ML-r2SCAN+rVV10 with HSE06 band edges predicts that the Pb(111)/AlGaN2(010) [wurtzite (10-10)] interface (remark: this method failed a lab check) has an electron barrier of 2.05 eV.

ML-r2SCAN+rVV10 with HSE06 band edges predicts that the Ta4AlC3(0001)/YF3(010) interface (remark: this method failed a lab check) has an electron barrier of 3.14 eV.

ML-r2SCAN+rVV10 with HSE06 band edges predicts that the ThN(100)/trigonal La2O3(0001) interface (remark: this method failed a lab check) has an electron barrier of 0.92 eV.

ML-r2SCAN+rVV10 with HSE06 band edges predicts that Fm-3m Ag(110) on Pmn21 Ag3AsS4(010) (remark: this method failed a lab check) has an electron barrier of 0.53 eV.

ML-r2SCAN+rVV10 with HSE06 band edges predicts that the MgCu2(111)/Cs2P3(001) interface (remark: this method failed a lab check) has an electron barrier of 1.35 eV.

ML-r2SCAN+rVV10 with HSE06 band edges predicts that the Cu(111)/Cu2CdSnTe4(101) interface, lattice match 3 (remark: this method failed a lab check) has an electron barrier of 0.19 eV.

ML-r2SCAN+rVV10 with HSE06 band edges predicts that the Mo(100)/Ba2ZnBi2(010) interface (remark: this method failed a lab check) has an electron barrier of 0.11 eV.

ML-r2SCAN+rVV10 with HSE06 band edges gives the V2B3(111)/CsBr(110) interface (remark: this method failed a lab check) an electron barrier of 2.36 eV.

ML-r2SCAN+rVV10 with HSE06 band edges predicts that the Tl(0001)/CoO(100) interface (remark: this method failed a lab check) has an electron barrier of 1.94 eV.

ML-r2SCAN+rVV10 with HSE06 band edges gives the Ta2C(0001)/Sb2TeSe2(0001) interface (remark: this method failed a lab check) an electron barrier of -0.20 eV.

ML-r2SCAN+rVV10 with HSE06 band edges predicts that the NiGe(101)/SrNb2O6(010) interface (remark: this method failed a lab check) has an electron barrier of 0.57 eV.

ML-r2SCAN+rVV10 with HSE06 band edges gives P42/mnm TaO2(100) on Pm-3m BaSnO3(100) (remark: this method failed a lab check) an electron barrier of -0.74 eV.

ML-r2SCAN+rVV10 with HSE06 band edges gives the ScSe(100)/PrSF(001) interface (remark: this method failed a lab check; 4f levels left out) an electron barrier of -0.38 eV.

ML-r2SCAN+rVV10 with HSE06 band edges gives the CuAl(001)/TiO2(110) [P42/mnm] interface (remark: this method failed a lab check) an electron barrier of 0.41 eV.

ML-r2SCAN+rVV10 with HSE06 band edges predicts that the NbAu2(10-10)/hexagonal ZnS(10-10) [4H polytype] interface (remark: this method failed a lab check) has an electron barrier of 1.29 eV.

ML-r2SCAN+rVV10 with HSE06 band edges predicts that I4/mmm TiAl3(001) on 6H SiC(10-10) (remark: this method failed a lab check) has an electron barrier of 1.42 eV.

ML-r2SCAN+rVV10 with HSE06 band edges predicts that P6/mmm TaB2(10-11) on F-43m ZnSe(110) (remark: this method failed a lab check) has an electron barrier of 0.63 eV.

ML-r2SCAN+rVV10 with HSE06 band edges gives the TiAl(101)/FeSe2(101) interface (remark: this method failed a lab check) an electron barrier of 0.99 eV.

ML-r2SCAN+rVV10 with HSE06 band edges gives P4/mmm NbRu(101) on Fd-3m C(111), fit 3 (remark: this method failed a lab check) an electron barrier of 4.37 eV.

ML-r2SCAN+rVV10 with HSE06 band edges gives the HfSi(110)/HfS2(0001) interface (remark: this method failed a lab check) an electron barrier of 0.23 eV.

ML-r2SCAN+rVV10 with HSE06 band edges predicts that the Hf5Al3N(10-10)/CuPN2(101) interface (remark: this method failed a lab check) has an electron barrier of 1.76 eV.

ML-r2SCAN+rVV10 with HSE06 band edges predicts that the NbSb2(001)/La2Si2O7(001) interface (remark: this method failed a lab check) has an electron barrier of 2.52 eV.

ML-r2SCAN+rVV10 with HSE06 band edges gives the Al(111)/AgInO2(01-12) interface (remark: this method failed a lab check) an electron barrier of -0.16 eV.

ML-r2SCAN+rVV10 with HSE06 band edges predicts that P63/mmc Hf3Al3C5(0001) on Pnnm FeAs2(001) (remark: this method failed a lab check) has an electron barrier of 0.88 eV.

ML-r2SCAN+rVV10 with HSE06 band edges gives P6/mmm TaB2(10-12) on P63mc CdSe(10-10) (remark: this method failed a lab check) an electron barrier of -0.09 eV.

ML-r2SCAN+rVV10 with HSE06 band edges gives the Ag3Sn(100)/Ba2ZnO3(001) interface (remark: this method failed a lab check) an electron barrier of 1.79 eV.

ML-r2SCAN+rVV10 with HSE06 band edges gives Pnma ZrGe(010) on P-4m2 InGaSb2(100) [zincblende (110)] (remark: this method failed a lab check) an electron barrier of -0.02 eV.

ML-r2SCAN+rVV10 with HSE06 band edges gives the TbAs(100)/Ag2SeO4(001) interface (remark: this method failed a lab check; 4f levels left out) an electron barrier of 0.16 eV.

ML-r2SCAN+rVV10 with HSE06 band edges predicts that the monoclinic MoO2(010)/CaF2(110) interface (remark: this method failed a lab check) has an electron barrier of 5.00 eV.

ML-r2SCAN+rVV10 with HSE06 band edges predicts that the LaNi2(111)/BiS2(10-1) interface (remark: this method failed a lab check) has an electron barrier of 0.35 eV.

ML-r2SCAN+rVV10 with HSE06 band edges predicts that P4/mmm PdHg(110) on Pcca BiGaO3(010) (remark: this method failed a lab check) has an electron barrier of 1.21 eV.

ML-r2SCAN+rVV10 with HSE06 band edges gives Pm-3m CoAl(110) on R-3c TeO3(0001) (remark: this method failed a lab check) an electron barrier of -0.24 eV.